Estimates for ideal, clean interfaces

I4/mmm TaNi2(112) on Pm-3n V3Sb(100) was studied in surrogate r2SCAN+rVV10, where its W_sep equals 4.25 J m⁻².
Within surrogate r2SCAN+rVV10, a LiGa(111) [Fd3̄m]/Zr₅Te₄(100) [I4/m] junction is found to have a W_sep of 0.55 J m⁻².
Within surrogate r2SCAN+rVV10, P4/mmm CoPt(101) on F-43m HfPdSn(100) (remark: this method failed a lab check: work of separation) is found to have a W_sep of 3.6 J m⁻².
Within surrogate r2SCAN+rVV10, an YPt₃(110) [Pm3̄m]/V₂C(110) [Pbcn] junction is found to have a W_sep of 5.68 J m⁻².